Crystal & Functional & Mass density ρ$_m$ [g/cm³] \\
\hline
non-crystalline Sb$_{13}$Te$_{12}$Ga$_7$Se$_{68}$ & an ML model of a learned potential & 4.87 \\
non-crystalline Si$_{0.66}$La$_{0.34}$O$_{1.032}$N$_{0.532}$ & an ML model of a learned potential & 4.19 \\
non-crystalline Ga$_{11}$Si$_7$S$_{82}$ & an ML model of a learned potential & 2.15 \\
amorphous S39Ta34Sc16Sr11 oxide & an ML model of a learned potential & 4.70 \\